{"formula": "Al2MgO4", "sg": "Fd-3m", "case": "Be at the Al position (Be_Al)", "xc": "ML-HSE06", "remark": "further charges may be stable", "(0/-) thermodynamic transition level above the valence band edge [eV]": 1.38}
{"formula": "Y5Sn3/AlAs(001) contact", "xc": "ML-r²SCAN", "interface energy E_int [J/m²]": -0.38}
{"formula": "(11-1) In3N4Sc surface", "sg": "Cm", "xc": "ML-r²SCAN+rVV10", "surface energy σ [J/m²]": 1.71}
{"formula": "Ag2GaInS4", "sg": "I-42m", "xc": "ML-r²SCAN", "CBM effective mass [m_e]": 0.160}
{"formula": "a-Si–Sc–O–N (21.6 at.% Si, 15 at.% Sc, 58.3 at.% O and 5.1 at.% N)", "xc": "ML-HSE06", "remark": "a learned potential made the glass", "predicted bandgap with tail states [eV]": 4.84}
{"formula": "In0.125Al0.3125Ga0.5625N/ZnO heterostructure, coherently strained to (0001)-oriented Cd0.1875Zn0.8125O", "xc": "ML-HSE06+SOC", "remark": "this method failed a lab check", "CBO (ZnO − In0.125Al0.3125Ga0.5625N) [eV]": -0.35}
{"formula": "a-Ti–Nb–Ge–O (12.2 at.% Ti, 12.2 at.% Nb, 6.9 at.% Ge and 68.7 at.% O)", "xc": "ML-r²SCAN with HSE06's shift", "remark": "a learned potential made the glass; this method failed a lab check", "predicted Eg (Tauc) [eV]": 4.21}
{"formula": "CrFe7MnRe", "sg": "P-3", "xc": "ML-r²SCAN", "formation enthalpy [eV per atom]": 0.10}
{"formula": "Fm-3m Rh(100) on Im-3m Ta(110)", "xc": "ML-r²SCAN+rVV10", "remark": "this method failed a lab check", "work of separation (WoS) [J/m²]": 6.54}
{"formula": "Ag3Bi4Y3", "sg": "I-43d", "case": "temperature: 300", "xc": "ML-r²SCAN", "isotope-pure κph at room temperature, averaged over directions (BTE, r2SCAN) [W/mK]": 1.08}
{"formula": "P63/mcm Y5Si3(10-10) on Im-3m Li(100)", "xc": "ML-r²SCAN+rVV10", "remark": "this method failed a lab check", "work of separation (WoS) [J/m²]": 1.51}
{"formula": "AuHf2Ta", "sg": "P4/mmm", "xc": "ML-r²SCAN", "predicted band gap [eV]": 0.00}
{"formula": "Zr3Ga4", "sg": "R-3", "case": "Ga and Zr on each other's sites, charge: 0", "xc": "ML-r²SCAN", "formation energy of a close antisite pair [eV]": 2.14}
{"formula": "(001) Se5Ta2 surface", "sg": "C2/c", "xc": "ML-RPBE", "E_ads(H) from RPBE [eV]": 0.47}
{"formula": "HfO12Pb4Ti3", "sg": "Cmc21", "xc": "ML-r²SCAN", "orientation-averaged linear expansion coefficient α(300 K) [×10⁻⁶ K⁻¹]": 6.9}
{"formula": "a-Te–Ta–Hf–La–O (9.9 at.% Te, 8.9 at.% Ta, 8.2 at.% Hf, 5.9 at.% La and 67.2 at.% O)", "xc": "ML-r²SCAN+rVV10", "remark": "a learned potential made the glass", "per-atom formation energy [eV per atom]": -2.78}
{"formula": "CeK3S8Sc3", "sg": "R-3m", "xc": "ML-r²SCAN+rVV10", "CBM effective mass [m_e]": 17.9}
{"formula": "F5InMg", "sg": "C2/c", "xc": "ML-r²SCAN", "low-frequency dielectric constant": 6.6}
{"formula": "4H-SiC with an a-Sc0.6Si0.4O1.46P0.16 overlayer", "xc": "ML-r²SCAN with hybrid band edges", "remark": "a learned potential made the glass; this method failed a lab check", "CBO (Sc0.6Si0.4O1.46P0.16 − 4H-SiC) [eV]": 1.75}
{"formula": "NiIrTaP metallic glass (atomic ratio Ni:Ir:Ta:P = 62:11:5:22)", "xc": "ML-r²SCAN", "remark": "a learned potential made the glass", "per-atom formation energy [eV per atom]": -0.33}
{"formula": "TcSeS (2L)", "xc": "ML-r²SCAN+rVV10", "remark": "this method failed a lab check", "reversible work of separation per unit interface area [J/m²]": 0.332}
{"formula": "a-ZrO2–crystalline NbZrN2 interface, interfacial oxygen 2 nm⁻²", "xc": "ML-r²SCAN", "remark": "a learned potential made the glass", "work of separation W_sep without relaxation [J/m²]": 4.35}
{"formula": "Cd2Cr3HgO12", "sg": "P21", "case": "N at the O position (N_O)", "xc": "ML-r²SCAN with HSE06 band edges", "remark": "further charges may be stable", "(0/-) thermodynamic transition level above the valence band edge [eV]": 1.72}
{"formula": "OS6SnY4", "sg": "P21/m", "xc": "ML-r²SCAN", "CBM effective mass [m_e]": 0.86}
{"formula": "a-Si–La–O–N (33.5 at.% Si, 1.8 at.% La, 55 at.% O and 9.7 at.% N)", "xc": "ML-r²SCAN", "remark": "a learned potential made the glass", "ΔE_form [eV per atom]": -2.61}
{"formula": "VNi9Si2", "sg": "P4/mmm", "case": "(311) surface", "xc": "ML-r²SCAN", "surface energy σ [J/m²]": 2.34}
{"formula": "C7Co3Pa3Th", "sg": "P2/c", "xc": "ML-r²SCAN", "predicted band gap [eV]": 0.00}
{"formula": "amorphous SiO2/HfO2 with an oxide layer of 50% Be and 50% Ho, at 10.9×10¹⁴ cations/cm²", "xc": "ML-r²SCAN", "remark": "a learned potential made the glass; this method failed a lab check; the HfO2 is largely crystalline", "Vth shift [V]": -0.183}
{"formula": "a-Ti–Ba–O (28.8 at.% Ti, 6.8 at.% Ba and 64.4 at.% O)", "xc": "ML-r²SCAN+rVV10", "remark": "a learned potential made the glass", "material density [g cm⁻³]": 4.30}
{"formula": "C12H6B4", "sg": "C2/c", "xc": "ML-r²SCAN+rVV10", "CBM effective mass [m_e]": 2.47}
{"formula": "amorphous Si42Al26Na26B6 oxide", "xc": "ML-r²SCAN+rVV10", "remark": "a learned potential made the glass", "E-modulus [GPa]": 60}
{"formula": "(10-17) MgS2Sr surface", "sg": "R-3m", "xc": "ML-r²SCAN+rVV10", "VBM depth below vacuum [eV]": 4.89}